Estimates, from a fitted model

For each compound: ML-estimated enthalpy of formation ΔH_f [eV/atom]; ML-estimated total thermal conductivity [W/(m K)]; ML-estimated highest phonon frequency [cm⁻¹]; ML-estimated volume per atom V₀ [Å³]; ML-estimated melting point [kelvin]
TbHg3As2BrO9 | -1.55 1.19 886 15.54 1200
Li3FeF6 (trilithium hexafluoroferrate) | -2.95 3.29 646 10.23 950
AsBrO | -0.94 1.82 701 22.8 470
InCl3 (indium trichloride) (C2/m, no. 12) | -1.41 1.72 309 26.6 680
KMgAs3O9 (P-6c2) | -1.85 2.70 986 13.97 1300
CsAl2H3F10 | -3.02 1.79 1843 12.84 560
As1.6FeSe0.4 | -0.31 5.6 338 15.78 1300
NaAgS | -0.70 0.92 239 20.1 1100
Te1.9As0.1Ir0.97 (Pa-3, no. 205) | -0.32 5.6 214 23.1 1400
Sc2Pd | -0.69 9.9 243 20.3 1500
Te5Sb3 | -0.12 1.55 164 31.9 890
Mo0.3Pt2.7 | -0.10 25.9 188 15.03 1800
SrZn2F6 | -3.17 2.60 488 13.81 1300
Fe0.97Co0.03O0.91 | -1.42 5.4 464 10.25 1700
SrIr (P21, no. 4) | -0.22 13.2 231 27.0 1500
BaV2S6 | -1.19 1.41 490 22.8 1300
RbAlSe2 | -1.37 1.19 411 30.7 1100
Li2Yb2O3 | -2.78 3.28 547 12.02 1800
HfAg2Se3 | -0.78 0.409 212 22.9 1200
SbSCl | -0.62 1.24 338 25.1 640
Al3La5 | -0.39 4.09 224 29.6 1200
ZnH | 0.01 7.0 1072 10.47 580
Rb2ZnGeCl8 | -1.62 0.65 385 28.8 600
Ca3MoSe6 | -1.39 1.07 326 26.5 1300
K6ZnSeO7 | -1.67 1.18 727 17.75 1100
Sb3Zn22 | -0.02 31.6 201 17.60 650
Ni85Ge15 | -0.18 25.7 293 11.23 1400
NbB12 | -0.19 49.1 1078 7.60 2300
MoBa2O5 | -2.80 1.64 870 15.92 1700
HfFe6Sn6 | -0.12 4.33 273 16.70 1400
In7O3 | -0.82 11.5 361 20.1 800
BaMnC2 (Cmce, no. 64) | -0.14 5.4 1147 17.22 1600